* monoclinic NbSc2Na11S4O5 [Pc]: ML-r2SCAN electronic permittivity by r2SCAN 4.57